ML-r2SCAN+rVV10 predicts that body-centered cubic K(110) on a hexagonal InGaO3(0001) substrate (remark: this method failed a lab check) has a work of separation per unit area of 1.2 J m-2.
ML-r2SCAN with HSE06 band edges gives a tungsten-on-copper antisite in orthorhombic Cu2WTe2Se2 [#42] (defect formation energy minimized over growth conditions) (remark: further charges may be stable) an E_form (E_F at midgap) of 3.8 eV.
ML-r²SCAN gives NbTe2 on Si(001) an interfacial energy σ of 1.0 J m-2.
ML-r²SCAN predicts that monoclinic MgSc2Mn3Sb5Rh3 [#5] (remark: without LO-TO splitting) has a highest Γ-point phonon frequency of 260 cm⁻¹.
ML-r²SCAN gives Hf3TaNi2 [Fmm2] a shear modulus of elasticity of 38 GPa.
ML-r2SCAN+D3 predicts that a-S0.72Ge0.16As0.12 (remark: a learned potential made the glass) has an energy of formation per atom of -0.1 eV/atom.
ML-r2SCAN+rVV10 predicts that SrSb2S4 [P21/c] has a CBM effective mass of 0.7 m₀.
ML-r2SCAN+D3 predicts that a-Ge0.53Te0.38Se0.09 (remark: a learned potential made the glass) has an estimated band gap (tail states excluded) of 1.0 eV.
ML-r2SCAN+rVV10 gives orthorhombic Cs2CuNbSe4 [#70] (at 300 kelvin) a lattice thermal conductivity without isotope scattering of 0.7 W/mK.
ML-r²SCAN gives tetragonal Sc21SbAs5S18 [#141] an estimated band-gap energy of 0.0 eV.
ML-r²SCAN gives a (021)-oriented orthorhombic Mg5Mn4Cd3Se12 surface [#36] (from the bulk band edges) an IP of 6.0 eV.
ML-r²SCAN gives amorphous ZrO2 with a crystalline Lu3Ir overlayer (remark: a learned potential made the glass) an unrelaxed work of separation of 4.7 J m-2.
ML-r²SCAN gives amorphous Co44N40Sr16 (remark: a learned potential made the glass) a ΔE_form of -0.2 eV/atom.
ML-r²SCAN gives the Ti3Pd5/ZnSe(110) interface an interfacial energy σ of 0.5 J m-2.
ML-HSE predicts that triclinic Ba7NaBi14RhS30 [#2] has an optical permittivity ε_opt of 8.
ML-r²SCAN predicts that trigonal Y8Mg7ZnF40 [#164] has an estimated band-gap energy of 7.4 eV.